1. amorphous Ge15Sb11Si6Se68: an ML model of a learned potential mass density 4.1 g cm⁻³
2. PbSn₀.₅Ti₀.₅O₃/KTaO₃ heterojunction on BiSc₀.₂₅In₀.₇₅O₃(001): an ML model of a dielectric-dependent hybrid with spin–orbit coupling (remark: this method failed a lab check) band offset VBM(PbSn₀.₅Ti₀.₅O₃) − VBM(KTaO₃) 0.6 eV